README: all listed values are machine-learned estimates of what the stated method would give and should not be cited as calculations or measurements. Some random noise has been added.

Checked the ML-estimated HSE06 neutral-state binding energy for the 1NN complex of Ni on the Al sublattice with interstitial B in zinc-blende AlAs and got about 3.0 eV.
The entry for Se substituting for Ge and a single Mn atom replacing Ge side by side in SiGe (F-43m) records the ML-estimated HSE06 binding energy (drop in energy from two distant neutral defects to one neutral pair) as 1.9 eV.
Turning to a complex of Sr at a site normally held by B and the Hf interstitial at nearest-neighbour separation in cubic BN, the ML-estimated HSE06 neutral binding energy (referenced to the two isolated neutral defects, positive if pairing is favoured) amounts to 4.31 eV.
Going by ML-estimated r2SCAN, the dopant segregation energy (positive if the dopant prefers the semiconductor interior to every interface site) for Be substituting for Si where ErBi meets Si(111) (remark: an idealized interface) should be about -2.0 eV.
The short answer is that the ML-estimated HSE06 pair binding energy (neutral charge states, negative if unbound) for the nearest-neighbour configuration of substitutional Cd on the Sc site and Br at a site normally held by O in Sc2O3 is 4.7 eV.
Property: bulk-to-interface transfer energy (dopant energy at the best interface site minus that in the semiconductor); system: In substituting for Si placed at the HfRh-on-Si(111) interface (remark: an idealized interface); ML-estimated r2SCAN value: about -1.1 eV.
The relaxed interfacial work of separation that ML-estimated r2SCAN+rVV10 assigns to Pb(001) bonded to C40-type TaSi2(10-11) with 7.2 Cl atoms per square nanometre in between (remark: this method has passed no lab check, and failed one on pairs that react) is 0.5 J/m2.
In this work, the pairing energy (isolated neutral defects minus neutral pair, positive if bound) for a defect pair in silicon with the Pd interstitial next to a single Fe interstitial at the ML-estimated HSE06 level is about 1.45 eV.
As for the nearest-neighbour pair of a vacant Ge site and O at a site normally held by Si in SiGe, ordered as zinc blende (the real alloy is random), the neutral binding energy (referenced to the two isolated neutral defects, positive if pairing is favoured) with ML-estimated HSE06 comes out at 1.8 eV.
In ML-estimated HSE06, the pair binding strength (energy by which the neutral pair lies below its separate neutral constituents) associated with the Co-on-Si substitution paired with Li at a site normally held by Si at nearest-neighbour distance in Si is 1.8 eV.
In the ML-estimated HSE06 description of SiC (P63mc) containing an interstitial Cu atom and N substituting for C as nearest neighbours (remark: all defects neutral), the defect-defect binding energy is 1.2 eV.
Q: What is the ML-estimated HSE06 neutral binding energy (referenced to the two isolated neutral defects, positive if pairing is favoured) for substitutional Bi on the Ge site and the Ni_Ge substitutional defect on neighbouring sites in SiGe, ordered as zinc blende (the real alloy is random)? A: about 1.6 eV.
For SiGe, ordered as zinc blende (the real alloy is random) containing W at an interstitial site and a single S atom replacing Ge as nearest neighbours, the pair stabilization energy (energy saved by combining two neutral defects into a neutral complex) at the ML-estimated HSE06 level of theory is about 1.4 eV.
If ML-estimated r2SCAN is used for interstitial Hf sitting between the PtTe2 film and the Si(110) surface (remark: an idealized interface), the resulting segregation energy (best interface site versus semiconductor bulk, negative values favour pile-up) is -3.3 eV.
At the ML-estimated r2SCAN level, the segregation energy (energy change on moving the dopant from inside the semiconductor to its most stable interface site) for S on a host lattice site at the boundary between SiGe(001) and a film of amorphous La0.6Sc0.4O1.5 (remark: an idealized interface; a learned potential made the glass) is -1.43 eV.
Result for one Sb atom in place of a host Si atom in the first coordination shell of an extra S atom between lattice sites in SiGe, ML-estimated HSE06 level, pairing energy (isolated neutral defects minus neutral pair, positive if bound): 0.6 eV.
